Estimated by a model fitted to DFT

Formula, Functional, Remark, Result
YRh2 (111) (Fd-3m)/radium (110) (Im-3m), surrogate r²SCAN+rVV10, -, work of separation (WoS) 1.7 J/m²
tungsten disilicide (001) (I4/mmm)/SnF3 (100) (Fm-3m), surrogate r²SCAN+rVV10, this method failed a lab check: work of separation, work of separation (WoS) 0.89 J/m²
vanadium diboride (10-11) (P6/mmm)/Nb2Se (001) (C2/m), surrogate r²SCAN+rVV10, -, work of separation (WoS) 1.66 J/m²
copper (100) (Fm-3m)/NbGa3 (101) (I4/mmm), surrogate r²SCAN+rVV10, -, work of separation (WoS) 2.97 J/m²
Pm-3m CuAu3(110) on Cmcm TiSi2(010), surrogate r²SCAN+rVV10, -, work of separation (WoS) 2.91 J/m²
holmium arsenide (100) (Fm-3m)/hafnium dodecaboride (100) (Fm-3m), surrogate r²SCAN+rVV10, -, work of separation (WoS) 1.97 J/m²
P63/mmc Ti(10-10) on P42/mnm SnO2(110), surrogate r²SCAN+rVV10, this method failed a lab check: work of separation, work of separation (WoS) 4.93 J/m²
P4/mmm NbRu(110) on Fm-3m NiSi2(111), surrogate r²SCAN+rVV10, -, work of separation (WoS) 3.91 J/m²
dititanium carbide (110) (Fd-3m)/tungsten carbide (10-10) (P-6m2), surrogate r²SCAN+rVV10, -, work of separation (WoS) 4.3 J/m²
palladium (111) (Fm-3m)/tin tungstate (010) (Pnna), surrogate r²SCAN+rVV10, this method failed a lab check: work of separation, work of separation (WoS) 1.4 J/m²
FeNi3 (110) (Pm-3m)/tantalum nitride (10-11) (P-6m2), surrogate r²SCAN+rVV10, -, work of separation (WoS) 4.2 J/m²
LaCuO3 (11-20) (R-3c)/iridium (110) (Fm-3m), surrogate r²SCAN+rVV10, -, work of separation (WoS) 3.09 J/m²
SrHg (100) (Pm-3m)/zirconium digermanide (001) (Cmcm), surrogate r²SCAN+rVV10, -, work of separation (WoS) 1.69 J/m²
Ru2B3 (10-10) (P63/mmc)/cadmium selenide (110) (F-43m), surrogate r²SCAN+rVV10, this method failed a lab check: work of separation, work of separation (WoS) 1.42 J/m²
platinum ditelluride (0001) (P-3m1)/cuprous oxide (111) (Pn-3m), surrogate r²SCAN+rVV10, this method failed a lab check: work of separation, work of separation (WoS) 0.89 J/m²
scandium monogermanide (001) (Cmcm)/TiAlN2 (110) (P4/mmm) [rock salt (100)], surrogate r²SCAN+rVV10, -, work of separation (WoS) 1.23 J/m²
nickel monosilicide (111) (Pnma)/gold (100) (Fm-3m), surrogate r²SCAN+rVV10, -, work of separation (WoS) 2.72 J/m²
SrPd2 (111) (Fd-3m)/tin dioxide (101) (P42/mnm), surrogate r²SCAN+rVV10, this method failed a lab check: work of separation, work of separation (WoS) 2 J/m²
Imma BaAg2(112) on Immm V3B4(001), surrogate r²SCAN+rVV10, -, work of separation (WoS) 2.23 J/m²
Al(001) on In2O3(11−20) (corundum structure), surrogate r²SCAN+rVV10, this method failed a lab check: a work of adhesion's change between two substrates, interfacial cleavage energy 2.48 J/m²
YZn (100) (Pm-3m)/PdGa (111) (P213), surrogate r²SCAN+rVV10, -, work of separation (WoS) 3.59 J/m²
iron (110) coating on TaN-terminated tantalum nitride (0001) (ε-TaN structure), surrogate r²SCAN+rVV10, "this method has passed no lab check, and failed one on pairs that react", interfacial cleavage energy 3.14 J/m²
trititanium aluminide (10-10) (P63/mmc)/MgAg (100) (Pm-3m), surrogate r²SCAN+rVV10, -, work of separation (WoS) 2.68 J/m²
P6/mmm LaZn5(10-10) on Fm-3m Al(100), surrogate r²SCAN+rVV10, -, work of separation (WoS) 2.47 J/m²